ML-r2SCAN+rVV10 predicts that tetragonal BeGa2Te4 in No. 121 has a F_vib(298 K) of -31 meV per atom. ML-r²SCAN predicts that tetragonal TaO(VO4) in No. 85 has a F_vib(298 K) of 48 meV per atom.